A fitted model's guesses for real and hypothetical materials.

the InP/In0.5Al0.125Ga0.375As0.6875Sb0.3125 heterojunction, (001) orientation, at the in-plane lattice constant of InP was studied in ML-HSE06 + SOC (remark: this method failed a lab check), where its conduction band offset (second layer relative to the first layer) equals 0.0 eV.
Within ML-HSE06 + SOC, the In0.4375Ga0.5625As/Al0.9375Ga0.0625As0.5625Sb0.4375 heterojunction, (110) orientation, at the in-plane lattice constant of GaSb (remark: this method failed a lab check) is found to have a conduction band offset (second layer relative to the first layer) of 1.2 eV.
Within ML-HSE06 + SOC, the CdSe/InAs heterojunction, (001) orientation, at the in-plane lattice constant of GaSb (remark: this method failed a lab check) is found to have a conduction band offset (second layer relative to the first layer) of -0.3 eV.
the AlAs/In0.4375Ga0.5625Sb heterojunction, (001) orientation, at the in-plane lattice constant of InP was studied in ML-HSE06 + SOC (remark: this method failed a lab check), where its conduction band offset (second layer relative to the first layer) equals 0.1 eV.
CdS/In0.1875Al0.25Ga0.5625P on InP(001) was studied in ML-HSE06 + SOC (remark: this method failed a lab check), where its conduction band offset (second layer relative to the first layer) equals 0.5 eV.
Al0.125Ga0.875Sb/MgS on Al0.125Ga0.875Sb(001) was studied in ML-HSE06 + SOC (remark: this method failed a lab check), where its conduction band offset (second layer relative to the first layer) equals 0.3 eV.
Within ML-HSE06 + SOC, CdSe/Al0.75Ga0.25As0.0625Sb0.9375 on GaSb(110) (remark: this method failed a lab check) is found to have a conduction band offset (second layer relative to the first layer) of 1.3 eV.
Within ML-HSE06 + SOC, the In0.1875Al0.125Ga0.6875As/Hg0.25Cd0.1875Mg0.5625S heterojunction, (110) orientation, at the in-plane lattice constant of InP (remark: this method failed a lab check) is found to have a conduction band offset (second layer relative to the first layer) of 0.1 eV.
the Hg0.375Mg0.625S0.8125Se0.1875/Al0.625Ga0.375As0.625Sb0.375 heterojunction, (001) orientation, at the in-plane lattice constant of AlAs0.125P0.875 was studied in ML-HSE06 + SOC (remark: this method failed a lab check), where its conduction band offset (second layer relative to the first layer) equals 0.5 eV.
the Al0.8125Ga0.1875As/Si0.09375Ge0.90625 heterojunction, (110) orientation, at the in-plane lattice constant of Ge was studied in ML-HSE06 + SOC (remark: this method failed a lab check), where its conduction band offset (second layer relative to the first layer) equals -0.1 eV.
Within ML-HSE06 + SOC, the In0.3125Ga0.6875As/InAs0.5P0.5 heterojunction, (110) orientation, at the in-plane lattice constant of Ge (remark: this method failed a lab check) is found to have a conduction band offset (second layer relative to the first layer) of -0.1 eV.
the In0.0625Al0.125Ga0.8125N/AlN heterojunction, (10−10) orientation, at the in-plane lattice constant of GaN was studied in ML-HSE06 + SOC (remark: this method failed a lab check), where its conduction band offset (second layer relative to the first layer) equals 1.2 eV.
Within ML-HSE06 + SOC, the Zn0.6875Cd0.3125Se/Zn0.8125Cd0.125Mg0.0625Se heterojunction, (110) orientation, at the in-plane lattice constant of Ge (remark: this method failed a lab check) is found to have a conduction band offset (second layer relative to the first layer) of 0.2 eV.
Within ML-HSE06 + SOC, the Al0.25Ga0.75Sb/GaAs0.125Sb0.875 heterojunction, (001) orientation, at the in-plane lattice constant of InAs (remark: this method failed a lab check) is found to have a conduction band offset (second layer relative to the first layer) of -0.4 eV.
the Si0.25Ge0.75/Si0.6875Ge0.28125Sn0.03125 heterojunction, (001) orientation, at the in-plane lattice constant of Si0.25Ge0.75 was studied in ML-HSE06 + SOC (remark: this method failed a lab check), where its conduction band offset (second layer relative to the first layer) equals -0.4 eV.
Al0.3125Ga0.6875Sb/InAs0.9375Sb0.0625 on GaSb(001) was studied in ML-HSE06 + SOC (remark: this method failed a lab check), where its conduction band offset (second layer relative to the first layer) equals -1.2 eV.
In0.5625Al0.4375P/In0.25Al0.75As on GaAs(001) was studied in ML-HSE06 + SOC (remark: this method failed a lab check), where its conduction band offset (second layer relative to the first layer) equals 0.0 eV.
the GaSb/MgS0.25Se0.75 heterojunction, (001) orientation, at the in-plane lattice constant of ZnTe was studied in ML-HSE06 + SOC (remark: this method failed a lab check), where its conduction band offset (second layer relative to the first layer) equals 0.3 eV.
Within ML-HSE06 + SOC, the In0.5625Al0.0625Ga0.375P/Si0.875Sn0.125 heterojunction, (001) orientation, at the in-plane lattice constant of Si0.71875Ge0.28125 (remark: this method failed a lab check) is found to have a conduction band offset (second layer relative to the first layer) of -0.4 eV.
Within ML-HSE06 + SOC, Si0.8125Ge0.1875/ZnS0.25Te0.75 on Si(001) (remark: this method failed a lab check) is found to have a conduction band offset (second layer relative to the first layer) of 0.4 eV.
Al0.1875Ga0.8125N/In0.125Al0.625Ga0.25N on Al0.375Ga0.625N(10−10) was studied in ML-HSE06 + SOC (remark: this method failed a lab check), where its conduction band offset (second layer relative to the first layer) equals 0.0 eV.
Within ML-HSE06 + SOC, the In0.5Ga0.5As/In0.5625Al0.4375As0.75Sb0.25 heterojunction, (001) orientation, at the in-plane lattice constant of InP (remark: this method failed a lab check) is found to have a conduction band offset (second layer relative to the first layer) of 0.5 eV.
Within ML-HSE06 + SOC, the Hg0.125Mg0.875S/Al0.6875Ga0.3125As heterojunction, (001) orientation, at the in-plane lattice constant of GaAs (remark: this method failed a lab check) is found to have a conduction band offset (second layer relative to the first layer) of 0.4 eV.
Within ML-HSE06 + SOC, the InAs0.3125P0.6875/GaAs0.5P0.5 heterojunction, (001) orientation, at the in-plane lattice constant of GaAs0.6875Sb0.3125 (remark: this method failed a lab check) is found to have a conduction band offset (second layer relative to the first layer) of 0.4 eV.